NiSb₂O₆ in P-31m
functional: ML-r2SCAN, quasi-harmonic to first order
direction-averaged linear expansion coefficient α_L(300 K) computed with the r2SCAN functional: 6.8 ppm/K

Ga₂FeB₃O₉ in Pm
functional: ML-r2SCAN
average linear thermal expansion coefficient at 300 K: 5.5 ppm/K